Mg₂RhAl₃ (R3̄m, #166) by ML-r²SCAN -> heat of formation -0.45 eV per atom
Ba₂VGaAs₄ (I4̄, #82), (100) slab by ML-r²SCAN -> valence band maximum below the vacuum level 4.07 eV